# Approximate values from a learned model for materials that may not exist

NaGdMo2O8 (P-1), (01-1) surface, from the bulk band edges; ML-HSE06; ionization energy: 8.6 eV
Fe2MnMoO6 (Fm-3m), (110) surface, from the bulk band edges; ML-HSE06; ionization energy: 5.7 eV
Li<sub>2</sub>Ga<sub>2</sub>W<sub>3</sub>TeO<sub>16</sub> (100) surface (P2), from the bulk band edges; ML-HSE06; ionization energy: 9.0 eV
CsMg<sub>4</sub>(YO<sub>3</sub>)<sub>3</sub> (001) surface (P2/c), from the bulk band edges; ML-HSE06; ionization energy: 3.7 eV
ScAl<sub>5</sub>Cd<sub>2</sub>O<sub>12</sub> (100) surface (Ia-3d), from the bulk band edges; ML-r²SCAN; ionization energy: 6.6 eV
Ta<sub>4</sub>Nb<sub>2</sub>In<sub>3</sub>Sb<sub>3</sub>Rh<sub>6</sub> (100) surface (I-42d), from the bulk band edges; ML-r²SCAN; ionization energy: 4.6 eV
MnAl3O6 (C2/m), (11-1) surface, from the bulk band edges; ML-HSE06; ionization energy: 7.3 eV
BaZn<sub>2</sub>FeH<sub>8</sub> (10-11) surface (P-3m1), from the bulk band edges; ML-HSE06; ionization energy: 5.3 eV
GaSi3Te2 (R-3m), (0001) surface, from the bulk band edges; ML-r2SCAN+rVV10; ionization energy: 4.6 eV
Nb<sub>6</sub>V<sub>3</sub>O<sub>11</sub> (01-15) surface (R-3m), from the bulk band edges; ML-r2SCAN+U; ionization energy: 3.7 eV
NdMoO<sub>4</sub>Cl (001) surface (C2/m), from the bulk band edges; ML-HSE06 (remark: 4f levels left out); ionization energy: 9.0 eV
Na2MnSnS4 (Pc), (010) surface, from the bulk band edges; ML-HSE06; ionization energy: 6.3 eV
HSrAs<sub>3</sub>O<sub>9</sub> (010) surface (P-1), from the bulk band edges; ML-HSE06; ionization energy: 9.0 eV
ZnCN<sub>2</sub> (110) surface (Pna2<sub>1</sub>), from the bulk band edges; ML-r²SCAN; ionization energy: 6.9 eV
Sr2CrTaO6 (I4/m), (231) surface, from the bulk band edges; ML-r2SCAN+U; ionization energy: 5.0 eV
PmScSiO<sub>5</sub> (010) surface (P2<sub>1</sub>2<sub>1</sub>2<sub>1</sub>), from the bulk band edges; ML-HSE06 (remark: 4f levels left out); ionization energy: 8.2 eV